crystal  symmetry  system  theory  remark  E(0/−) - E<sub>VBM</sub> [eV]
rhombohedral BSb  R3m, #160  B vacancy  ML-r2SCAN with HSE06 band edges  further charges may be stable  0.3
orthorhombic SiS<sub>2</sub>  Ibam, #72  B substituting for Si  ML-HSE06  further charges may be stable  1.0
tetragonal Ba<sub>4</sub>Sn<sub>3</sub>O<sub>10</sub>  I4/mmm, #139  Al substituting for Sn  ML-r2SCAN with HSE06 band edges  further charges may be stable  1.1
orthorhombic LiIn<sub>2</sub>Al<sub>3</sub>S<sub>8</sub>  Imm2, #44  K substituting for S  ML-HSE06  further charges may be stable  2.2
monoclinic ordered ZnSiSb<sub>0.5</sub>As<sub>1.5</sub>  C2, #5  Mg substituting for Zn  ML-HSE06  further charges may be stable  1.7
LaSiBO<sub>5</sub> stillwellite  P3<sub>1</sub>, #144  C substituting for O  ML-HSE06  further charges may be stable  2.9
thulium aluminum garnet (Tm<sub>3</sub>Al<sub>5</sub>O<sub>12</sub>)  -  Mg substituting for Al  ML-HSE06  further charges may be stable; 4f levels left out  0.7
tetragonal AgInGeTe<sub>4</sub>  I-4, #82  Al substituting for Ge  ML-r2SCAN+rVV10 with HSE06 band edges  further charges may be stable  0.0
SrCuTeF  P4/nmm  Li on Sr's site  ML-HSE06  further charges may be stable  0.0
orthorhombic ZnInGaO<sub>4</sub>  Cmcm, #63  Al substituting for Zn  ML-r2SCAN with HSE06 band edges  further charges may be stable  3.3
alpha-CuAlCl<sub>4</sub>  -  interstitial H  ML-DD-RSH-CAM  further charges may be stable  4.3
cubic diamond (C)  -  substitutional Al impurity  ML-r2SCAN  further charges may be stable  1.1
Si2Se3S  Cm  Al on Si's site  ML-r2SCAN+rVV10 with HSE06 band edges  further charges may be stable  0.9
cubic Nb<sub>3</sub>Sb<sub>2</sub>Te<sub>5</sub>  I-43m, #217  P substituting for Te  ML-r2SCAN with HSE06 band edges  further charges may be stable  0.2
orthorhombic Ca<sub>3</sub>Mg<sub>3</sub>Ti<sub>2</sub>B<sub>2</sub>O<sub>13</sub>  P222<sub>1</sub>, #17  native B interstitial  ML-HSE06  further charges may be stable  4.5
monoclinic LuMoO<sub>4</sub>F  C2/m, #12  O-on-F antisite defect  ML-r2SCAN with HSE06 band edges  further charges may be stable  2.8
Ca2Mg2GeSi  P4mm  Mg vacancy  ML-DD-RSH-CAM  further charges may be stable  0.0
BaHfSi3O9  P-6c2  K_Ba  ML-r2SCAN with HSE06 band edges  further charges may be stable  1.3
cubic BeTe<sub>2</sub>  Pa-3, #205  Be vacancy  ML-r2SCAN+rVV10 with HSE06 band edges  further charges may be stable  0.1
monoclinic Au<sub>3</sub>SnP<sub>7</sub>  P2<sub>1</sub>/m, #11  O substituting for P  ML-HSE06  further charges may be stable  0.3
orthorhombic Ag<sub>2</sub>SnTeSe<sub>2</sub>  Cmc2<sub>1</sub>, #36  Ag vacancy  ML-DD-RSH-CAM  further charges may be stable  0.0
Mg14NiCoO16  Pmmm  Co vacancy  ML-HSE06  further charges may be stable  2.0
monoclinic ZrSe<sub>3</sub>  P2<sub>1</sub>/m, #11  F substituting for Se  ML-DD-RSH-CAM  further charges may be stable  1.1
tetragonal PdS  P4<sub>2</sub>/m, #84  N substituting for S  ML-r2SCAN with HSE06 band edges  further charges may be stable  0.7